Within ML-r²SCAN, orthorhombic ThO₂ (Pbca) (T/K = 300) is found to have a κL of 7 W/m-K. monoclinic AgCd₂GaSe₂Te₂ (Cm) (T/K = 300) was studied in ML-r2SCAN+rVV10, where its κL equals 0.8 W/m-K. tetragonal Rb₄Mn₃F₁₀ (I4/mmm) (T/K = 300) was studied in ML-r2SCAN+U+rVV10, where its κL equals 1.6 W/m-K. Within ML-r2SCAN+rVV10, monoclinic AgAlSeS (Cc) (T/K = 300) is found to have a κL of 0.8 W/m-K. rhombohedral Cs₂Nd₂IrO₇ (R3̄c) (T/K = 300) was studied in ML-r²SCAN, where its κL equals 2.5 W/m-K. Within ML-r2SCAN+U, orthorhombic Zn₄CoTaO₈ (Cmmm) (T/K = 300) is found to have a κL of 4 W/m-K. Within ML-r²SCAN, Ca2TeS (P4/mmm) (at 300 K) is found to have a κL of 6 W/m-K. HgIn4Sb4Se (R3m) (at 300 K) was studied in ML-r2SCAN+rVV10, where its κL equals 2.2 W/m-K. Within ML-r2SCAN+rVV10, orthorhombic KAg₂Cl₃ (Cmcm) (T/K = 300) is found to have a κL of 0.5 W/m-K. Within ML-r²SCAN, monoclinic CuRuSeO₆ (C2/c) (T/K = 300) is found to have a κL of 6 W/m-K. Within ML-r2SCAN+rVV10, orthorhombic Zr₃Be₂Ge₃Pt₈S₁₉ (Cmm2) (T/K = 300) is found to have a κL of 3.6 W/m-K. Within ML-r2SCAN+rVV10, Hg2TeSe2 (C2/m) (at 300 K) is found to have a κL of 0.6 W/m-K.